* La3Co2Ga3 (10-1) (C2/m, No. 12): ML-r²SCAN γ_surf 0.90 J m-2
* Ba7CaTe6S2 (P21/c, No. 14): ML-r2SCAN and r2SCAN+rVV10 static dielectric constant κ 12.3
* CuSnSiP3 (Cm, No. 8): ML-r²SCAN compression modulus 86 GPa
* BaLaPuO6 (P-31c, No. 163): ML-HSE06, on the structure from r2SCAN+U+rVV10 electronic part of the relative permittivity (ε_el) 3.98